| compound | space group | system | theory | remark | result |
|---|---|---|---|---|---|
| Na$_2$MgMn$_3$O$_8$ | P2$_1$ | - | ML-DFT-HSE06 | - | optical permittivity ε$_{opt}$ 4.35 |
| Na$_2$Ca$_8$BRh$_5$F$_{38}$(110) slab | C2/c | from the bulk band edges | ML-DFT-HSE06 | - | valence band maximum below the vacuum level 7.99 eV |
| Mg$_8$Ni$_2$Pt | C2/m | - | ML-DFT-r2SCAN | - | bulk modulus K 62 GPa |
| Y$_2$ZnGa$_2$(211) slab | P4/mbm | - | ML-DFT-r2SCAN | - | workfunction 3.69 eV |
| 2L-Bi$_3$Te$_4$ | - | - | ML-r2SCAN+rVV10 | this method failed a lab check | separation work 0.332 J/m² |
| SrCo$_3$Ge$_2$ | P6$_3$/mmc | - | ML-DFT-r2SCAN | - | estimated bandgap energy 0.00 eV |
| Li$_2$ZrGeO(102) slab | P4/mmm | - | ML-DFT-r2SCAN | - | surface formation energy 1.05 J/m² |
| Sn2IrO6 | C2/m | - | ML-r2SCAN+U+rVV10 | - | E$_{form}$ -1.53 eV/atom |